Estimates for ideal, clean interfaces

[ML-estimated r2SCAN+rVV10] hexagonal Ru(0001) deposited on monoclinic La₂SiO₅(010) (remark: this method failed a lab check: work of separation): work of interfacial separation = 1.03 J/m2
[ML-estimated r2SCAN+rVV10] W(110) (Im3̄m) deposited on tetragonal PtS(101) (remark: this method failed a lab check: work of separation): work of interfacial separation = 3.18 J/m2
[ML-estimated r2SCAN+rVV10] hexagonal Ti(101̄1) deposited on rhombohedral B₆P(0001) (remark: this method failed a lab check: work of separation): work of interfacial separation = 5.34 J/m2
[ML-estimated r2SCAN+rVV10] hexagonal Ti₂AlN(0001) deposited on cubic ZrCoBi(110) (remark: this method failed a lab check: work of separation): work of interfacial separation = 3.56 J/m2
[ML-estimated r2SCAN+rVV10] orthorhombic TiGe₂(001) deposited on monoclinic In₂Ge₂O₇(010) (remark: this method failed a lab check: work of separation): work of interfacial separation = 1.97 J/m2
[ML-estimated r2SCAN+rVV10] hexagonal Zr₃Al₃C₅(0001) deposited on cubic HfN(100): work of interfacial separation = 1.86 J/m2
[ML-estimated r2SCAN+rVV10] Pm-3m YAg(110) on Pna21 LiB3O5(100) (remark: this method failed a lab check: work of separation): work of interfacial separation = 1.43 J/m2
[ML-estimated r2SCAN+rVV10] cubic SiC₂N₄(100) deposited on cubic CdO(100): work of interfacial separation = 1.29 J/m2
[ML-estimated r2SCAN+rVV10] R-3m KYS2(0001) on Fd-3m Ge(111): work of interfacial separation = 0.32 J/m2
[ML-estimated r2SCAN+rVV10] Ca(111)/HfC(001) (rock salt structure) interface (remark: this method has passed no lab check, and failed one on pairs that react): work of separation (WoS) = 1.7 J/m2
[ML-estimated r2SCAN+rVV10] cubic LaS(100) deposited on hexagonal Ti₂GaN(0001): work of interfacial separation = 2.07 J/m2
[ML-estimated r2SCAN+rVV10] Ta(110)/YB₂(101̄1) (aluminium diboride structure) interface (remark: this method has passed no lab check, and failed one on pairs that react): work of separation (WoS) = 3.41 J/m2
[ML-estimated r2SCAN+rVV10] cubic ZrB₁₂(111) deposited on orthorhombic ZrSi(010): work of interfacial separation = 3.72 J/m2
[ML-estimated r2SCAN+rVV10] cubic TaN(100) deposited on orthorhombic CuSe₂(101): work of interfacial separation = 1.93 J/m2
[ML-estimated r2SCAN+rVV10] W(100) (Im3̄m) deposited on orthorhombic CuSe₂(101): work of interfacial separation = 4.44 J/m2
[ML-estimated r2SCAN+rVV10] Al(001) on Al-ended Ta2AlC(0001) (211 MAX structure) (remark: this method has passed no lab check, and failed one on pairs that react): work of separation (WoS) = 2.51 J/m2
[ML-estimated r2SCAN+rVV10] RuAl(110)/Pd₂Si(112̄1) (Fe2P structure) interface (remark: this method has passed no lab check, and failed one on pairs that react): work of separation (WoS) = 3.61 J/m2
[ML-estimated r2SCAN+rVV10] orthorhombic HfTe₅(010) deposited on tetragonal CuPN₂(100) (remark: this method failed a lab check: work of separation): work of interfacial separation = 0.47 J/m2
[ML-estimated r2SCAN+rVV10] rhombohedral CaSnO₃(101̄4) deposited on orthorhombic Bi₂GeO₅(110): work of interfacial separation = 1.41 J/m2
[ML-estimated r2SCAN+rVV10] P63/mmc Hf(10-10) on P-3m1 Ta2C(0001): work of interfacial separation = 4.7 J/m2
[ML-estimated r2SCAN+rVV10] cubic Na(110) deposited on rhombohedral YI₃(0001) (remark: this method failed a lab check: work of separation): work of interfacial separation = 0.18 J/m2
[ML-estimated r2SCAN+rVV10] cubic TaIr₃(111) deposited on TaN(112̄0) (P6̄2m): work of interfacial separation = 3.04 J/m2
[ML-estimated r2SCAN+rVV10] hexagonal Ti₃SiC₂(0001) deposited on cubic InTe(100): work of interfacial separation = 2.95 J/m2
[ML-estimated r2SCAN+rVV10] Fm-3m Al(100) on P63/mmc Ti(10-10): work of interfacial separation = 3.64 J/m2